Surrogate-model predictions

crystal  method  remark  ideal work of separation [J m⁻²]
Pm-3m TiRu(110) on Fm-3m TaN(100)  ML-r2SCAN+rVV10  -  3.6
Ce (111)/lithiophosphate-structured Li3PO4 (110) interface  ML-r2SCAN+rVV10  this method failed a lab check: a work of adhesion's change between two substrates  0.9
CuAu3 (110)/Ni3Sn4 (20-1) interface  ML-r2SCAN+rVV10  -  2.2
TmIn3 (100)/BaO (100) interface  ML-r2SCAN+rVV10  this method failed a lab check: work of separation  0.8
Pnma CoB(210) on Pm-3m NdCd(110)  ML-r2SCAN+rVV10  -  3.1
Li (111)/LaBO3 (100) interface  ML-r2SCAN+rVV10  this method failed a lab check: work of separation  1.3
Pm-3n Nb3Pt(100) on Cmcm BaPd(010)  ML-r2SCAN+rVV10  -  2
Ac (100)/BaZrO3 (100) interface  ML-r2SCAN+rVV10  this method failed a lab check: work of separation  2
cubic CdS (100)/SrCl2 (111) interface  ML-r2SCAN+rVV10  -  0.3
MoGe2 (100)/BaI2 (001) interface  ML-r2SCAN+rVV10  this method failed a lab check: work of separation  0.6
Zr (0001)/Nb-terminated aluminium diboride-structured NbB2 (0001) interface  ML-r2SCAN+rVV10  this method has passed no lab check, and failed one on pairs that react  4.6
NbAu2 (11-20)/SrCl2 (110) interface  ML-r2SCAN+rVV10  this method failed a lab check: work of separation  0.9